crystal & space group & theory & remark & result \\
\hline
Zn$_9$ZrMg$_2$ & R$\bar{3}$m, #166 & ML-DFT-r2SCAN & - & bulk elastic modulus 91 GPa \\
Sn2O5 & C2/m & ML-DFT-r2SCAN & without LO-TO splitting & maximum zone-center phonon frequency (no LO-TO splitting) 956 1/cm \\
film of P6$_3$/mmc Zn(0001) on Pnma YF$_3$(010) & - & ML-r2SCAN+rVV10 with HSE06 band edges & this method failed a lab check & Schottky barrier Φ$_n$ 3.3 eV \\
SiO$_2$ with a largely disordered W$_3$La metal gate & - & ML-DFT-r2SCAN & a learned potential made the glass; this method failed a lab check & WF_eff 3.2 eV \\